## crystalline W3HfC4 on amorphous Al2O3 with 7 O/nm² between them
ML-DFT (r2SCAN) results
remark: a learned potential made the glass; this method failed a lab check
metal gate effective work function: 4.50 eV

## Mo3Mg gate electrode on amorphous ZrO2
ML-DFT (r2SCAN) results
remark: a learned potential made the glass; this method failed a lab check
metal gate effective work function: 3.65 eV

## largely disordered Hf3Ni gate electrode on amorphous Al2O3, interfacial oxygen 2 nm⁻²
ML-DFT (r2SCAN) results
remark: a learned potential made the glass; this method failed a lab check
metal gate effective work function: 3.64 eV

## crystalline W3HfC4 gate electrode on amorphous Al2O3, interfacial oxygen 2 nm⁻²
ML-DFT (r2SCAN) results
remark: a learned potential made the glass; this method failed a lab check
metal gate effective work function: 4.93 eV

## largely disordered CaMg gate electrode on amorphous HfO2
ML-DFT (r2SCAN) results
remark: a learned potential made the glass; this method failed a lab check
metal gate effective work function: 3.24 eV

## largely disordered RuY on amorphous Al2O3
ML-DFT (r2SCAN) results
remark: a learned potential made the glass; this method failed a lab check
metal gate effective work function: 3.32 eV

## largely disordered Zr3Y gate electrode on amorphous Al2O3, interfacial oxygen 7 nm⁻²
ML-DFT (r2SCAN) results
remark: a learned potential made the glass; this method failed a lab check
metal gate effective work function: 3.22 eV

## Ir3Hf gate electrode on amorphous HfSiO4
ML-DFT (r2SCAN) results
remark: a learned potential made the glass; this method failed a lab check
metal gate effective work function: 4.57 eV

## largely disordered PbZn gate electrode on amorphous ZrO2, interfacial oxygen 2 nm⁻²
ML-DFT (r2SCAN) results
remark: a learned potential made the glass; this method failed a lab check
metal gate effective work function: 4.28 eV

## MnSi on amorphous ZrO2 with 2 O/nm² between them
ML-DFT (r2SCAN) results
remark: a learned potential made the glass; this method failed a lab check
metal gate effective work function: 4.26 eV

## largely disordered Cu3Zr gate electrode on amorphous HfO2
ML-DFT (r2SCAN) results
remark: a learned potential made the glass; this method failed a lab check
metal gate effective work function: 3.72 eV

## largely disordered Al3Ti gate electrode on amorphous Al2O3
ML-DFT (r2SCAN) results
remark: a learned potential made the glass; this method failed a lab check
metal gate effective work function: 3.64 eV